Estimates for ideal, clean interfaces

{"compound": "Fm-3m NbN(100) on Fm-3m HfC(100)", "method": "ML-predicted r2SCAN+rVV10", "work of separation [J/m²]": 1.6}
{"compound": "interface between Ba(110) and VSi2(11−21) (C40 type)", "method": "ML-predicted r2SCAN+rVV10", "remark": "this method has passed no lab check, and failed one on pairs that react", "work of separation [J/m²]": 1.7}
{"compound": "Zr5Te4(110) [I4/m]/NbSe2(0001) [P63/mmc] stack", "method": "ML-predicted r2SCAN+rVV10", "work of separation [J/m²]": 1}
{"compound": "Pm-3m PdCu3(100) on R-3m Sr3P2O8(01-15)", "method": "ML-predicted r2SCAN+rVV10", "remark": "this method failed a lab check: work of separation", "work of separation [J/m²]": 1.1}
{"compound": "Pm-3n Mo3Ga(100) on Fm-3m Rb2O(100)", "method": "ML-predicted r2SCAN+rVV10", "remark": "this method failed a lab check: work of separation", "work of separation [J/m²]": 0.8}
{"compound": "Al(100) [Fm-3m]/TlBiS2(10-14) [R-3m] stack", "method": "ML-predicted r2SCAN+rVV10", "remark": "this method failed a lab check: work of separation", "work of separation [J/m²]": 0.9}
{"compound": "R-3 Mo3Te4(10-11) on Fm-3m ZrN(100)", "method": "ML-predicted r2SCAN+rVV10", "work of separation [J/m²]": 1.5}
{"compound": "ScPt3(111) [Pm-3m]/SnO2(101) [P42/mnm] stack", "method": "ML-predicted r2SCAN+rVV10", "remark": "this method failed a lab check: work of separation", "work of separation [J/m²]": 2.8}
{"compound": "NbN(100) [Fm-3m]/AgBr(100) [Fm-3m] stack", "method": "ML-predicted r2SCAN+rVV10", "remark": "this method failed a lab check: work of separation", "work of separation [J/m²]": 0.9}
{"compound": "Ti8Se3(001) [C2/m]/ZrPtGe(001) [Pnma] stack", "method": "ML-predicted r2SCAN+rVV10", "work of separation [J/m²]": 3.2}
{"compound": "Ti2GaN(0001) [P63/mmc]/SiC(110) [F-43m] stack", "method": "ML-predicted r2SCAN+rVV10", "remark": "this method failed a lab check: work of separation", "work of separation [J/m²]": 4.5}
{"compound": "interface between Pt(001) and TaN(10−10) (tungsten carbide structure)", "method": "ML-predicted r2SCAN+rVV10", "remark": "this method has passed no lab check, and failed one on pairs that react", "work of separation [J/m²]": 2.5}
{"compound": "HoTl(110) [Pm-3m]/Sc2Te3(001) [Fddd] stack", "method": "ML-predicted r2SCAN+rVV10", "remark": "this method failed a lab check: work of separation", "work of separation [J/m²]": 1.1}
{"compound": "I-4 Zr3Te(110) on F-43m ZnSe(110)", "method": "ML-predicted r2SCAN+rVV10", "remark": "this method failed a lab check: work of separation", "work of separation [J/m²]": 2.7}
{"compound": "MgPd(110) [Pm-3m]/Ca2Ge(100) [Pnma] stack", "method": "ML-predicted r2SCAN+rVV10", "remark": "this method failed a lab check: work of separation", "work of separation [J/m²]": 1.3}
{"compound": "R-3m PdCoO2(01-12) on R3m GeTe(11-20)", "method": "ML-predicted r2SCAN+rVV10", "remark": "this method failed a lab check: work of separation", "work of separation [J/m²]": 1.1}
{"compound": "Hf(10-11) [P63/mmc]/BaTiO3(010) [Amm2] stack", "method": "ML-predicted r2SCAN+rVV10", "remark": "this method failed a lab check: work of separation", "work of separation [J/m²]": 2.7}
{"compound": "Mo3Ge(111) [Pm-3n]/AlB2(0001) [P6/mmm] stack", "method": "ML-predicted r2SCAN+rVV10", "work of separation [J/m²]": 4.1}
{"compound": "Zr2Si(001) [I4/mcm]/PbTe(100) [Fm-3m] stack", "method": "ML-predicted r2SCAN+rVV10", "remark": "this method failed a lab check: work of separation", "work of separation [J/m²]": 2.3}
{"compound": "Pt2B(0001) [P63/mmc]/LaZn5(0001) [P6/mmm] stack", "method": "ML-predicted r2SCAN+rVV10", "work of separation [J/m²]": 3.9}
{"compound": "interface between Re(0001) and S-terminated Ti2SC(0001) (211 MAX type)", "method": "ML-predicted r2SCAN+rVV10", "remark": "this method has passed no lab check, and failed one on pairs that react", "work of separation [J/m²]": 2.7}
{"compound": "P63/mcm Ti5Si3(10-11) on Fm-3m LiI(111)", "method": "ML-predicted r2SCAN+rVV10", "remark": "this method failed a lab check: work of separation", "work of separation [J/m²]": 0.9}
{"compound": "C2/c YNbO4(010) on P-31m InSiTe3(0001)", "method": "ML-predicted r2SCAN+rVV10", "work of separation [J/m²]": 0.3}
{"compound": "ZrRu(100) [Pm-3m]/Cu2ZnGeS4(001) [I-42m] stack", "method": "ML-predicted r2SCAN+rVV10", "remark": "this method failed a lab check: work of separation", "work of separation [J/m²]": 3}
{"compound": "La(0001) [P63/mmc]/Ni3Si(110) [Pm-3m] stack", "method": "ML-predicted r2SCAN+rVV10", "work of separation [J/m²]": 3.7}
{"compound": "ZnO(11-20) [P63mc]/CaZn2P2(10-11) [P-3m1] stack", "method": "ML-predicted r2SCAN+rVV10", "work of separation [J/m²]": 1.2}
{"compound": "Pnma CoB(001) on Cmc21 MoP2(010)", "method": "ML-predicted r2SCAN+rVV10", "work of separation [J/m²]": 3.7}
{"compound": "interface between Ga(010) and OsB2(210) (ruthenium diboride type)", "method": "ML-predicted r2SCAN+rVV10", "remark": "this method has passed no lab check, and failed one on pairs that react", "work of separation [J/m²]": 2.4}
{"compound": "Tl(10-11) [P63/mmc]/Sr2Sn(001) [Pnma] stack", "method": "ML-predicted r2SCAN+rVV10", "remark": "this method failed a lab check: work of separation", "work of separation [J/m²]": 1}
{"compound": "YSi2(103) [I41/amd]/Fe(110) [Im-3m] stack", "method": "ML-predicted r2SCAN+rVV10", "work of separation [J/m²]": 3.5}
{"compound": "P42/mnm SnO2(101) on R-3m RbHoSe2(10-14)", "method": "ML-predicted r2SCAN+rVV10", "work of separation [J/m²]": 0.9}
{"compound": "Rh2P(110) [Fm-3m]/Al(111) [Fm-3m] stack", "method": "ML-predicted r2SCAN+rVV10", "work of separation [J/m²]": 3.2}